Estimates, from a fitted model

For each compound: ML-estimated fundamental band gap [eV]; ML-estimated volume per atom [Å^3]
K6Ta3.01Nb0.99O25 = 3.65, 15.49
KZn2B0.8Ga0.2Cl2O3 = 6.16, 20.5
Mo0.99Pb0.01S2 = 1.81, 17.76
Fe0.15Hg2.85AsSe4Cl (P63mc) = 1.97, 26.6
AgCaOS = 1.93, 17.66
GeI1.95V0.05O6 = 3.35, 15.00
Ag2CdPt2S6 = 1.20, 20.0
CuSe7TiY3 = 1.15, 22.8